| Formula | Method | Remark | W_sep [J/m2] |
|---|---|---|---|
| Pb(111) on RhSi(110) (FeSi structure) | ML-r²SCAN+rVV10 | this method failed a lab check | 1.35 |
| Ta(110) on ZrC(001) (rock salt structure) | ML-r²SCAN+rVV10 | this method failed a lab check | 3.46 |
| Mo(110) coating on Pd-ended delafossite-structured PdCoO₂(0001) | ML-r²SCAN+rVV10 | this method failed a lab check | 5.65 |
| Ni(111) on BaO-ended BaTiO3(001) (cubic perovskite structure) | ML-r²SCAN+rVV10 | this method failed a lab check | 0.77 |
| TiN(001) coating on ZrO₂(101) (tetragonal zirconia type) | ML-r²SCAN+rVV10 | this method failed a lab check | 1.45 |
| Nb(110) coating on tungsten carbide-structured MoC(10−11) | ML-r²SCAN+rVV10 | this method failed a lab check | 4.45 |
| Ca(111) on Pt2Si(101) (ThH2 structure) | ML-r²SCAN+rVV10 | this method failed a lab check | 2.78 |
| Ba(110) coating on andalusite-structured Al₂SiO₅(101) | ML-r²SCAN+rVV10 | this method failed a lab check | 1.13 |
| CuPd(110) on Ti-ended CaTiO3(010) (orthorhombic perovskite structure) | ML-r²SCAN+rVV10 | this method failed a lab check | 1.31 |
| Cr(110) on Li2CO3(001) (zabuyelite structure) | ML-r²SCAN+rVV10 | this method failed a lab check | 0.50 |
| Tl(0001) coating on rock salt-structured VN(110) | ML-r²SCAN+rVV10 | this method failed a lab check | 1.46 |
| Pb(111) coating on tugarinovite-structured MoO₂(100) | ML-r²SCAN+rVV10 | this method failed a lab check | 0.71 |
| Li(110) coating on Sn-ended 211 MAX-structured Zr₂SnC(0001) | ML-r²SCAN+rVV10 | this method failed a lab check | 2.06 |
| Ag(001) coating on pseudobrookite-structured Ta₃N₅(110) | ML-r²SCAN+rVV10 | this method failed a lab check | 1.07 |
| Sn(100) coating on scheelite-structured CaWO₄(001) | ML-r²SCAN+rVV10 | this method failed a lab check | 0.32 |
| Nb(110) on La2SiO5(100) (X1 oxyorthosilicate structure) | ML-r²SCAN+rVV10 | this method failed a lab check | 1.38 |
| Re(0001) coating on rock salt-structured ZrN(001) | ML-r²SCAN+rVV10 | this method failed a lab check | 3.20 |
| Pb(001) coating on cubic perovskite-structured KTaO₃(110) | ML-r²SCAN+rVV10 | this method failed a lab check | 0.37 |
| Pb(001) coating on rhombohedral perovskite-structured LaAlO₃(11−20) | ML-r²SCAN+rVV10 | this method failed a lab check | 0.50 |
| Al(111) coating on zircon-structured YPO₄(100) | ML-r²SCAN+rVV10 | this method failed a lab check | 0.61 |
| Pt(111) coating on MnP-structured NiSi(210) | ML-r²SCAN+rVV10 | this method failed a lab check | 4.07 |
| Au(111) coating on Mg-ended cubic perovskite-structured KMgF₃(001) | ML-r²SCAN+rVV10 | this method failed a lab check | 0.48 |
| Ru(0001) coating on rutile-structured MgF₂(110) | ML-r²SCAN+rVV10 | this method failed a lab check | 0.70 |
| Tl(0001) on ZnTiO3(0001) (ilmenite structure) | ML-r²SCAN+rVV10 | this method failed a lab check | 0.73 |